# Surrogate-model predictions for materials that may not exist (not calculations)

ML-r2SCAN with HSE06 band edges run on In3GaO6 (R-3), Ho on In's site, in the growth that favours it most (remark: further charges may be stable) finished: formation energy with the Fermi level at midgap = 0.48 eV
ML-r2SCAN with HSE06 band edges run on MnO₂ (#60), manganese-on-oxygen antisite defect (MnO), growth conditions most conducive to defect formation (remark: further charges may be stable) finished: formation energy with the Fermi level at midgap = 2.92 eV
an ML model of the study of a defect (r2SCAN, against HSE06's band edges) run on YScO₃ (#73), cobalt interstitial (Coᵢ) (remark: further charges may be stable) finished: E_form (mid-gap Fermi level, growth conditions favoring the defect) = 2.15 eV
ML-r2SCAN with HSE06 band edges run on wurtzite-derived Mg₂PN₃, oxygen dopant on a nitrogen site (ON), growth conditions most conducive to defect formation (remark: further charges may be stable) finished: formation energy with the Fermi level at midgap = 1.30 eV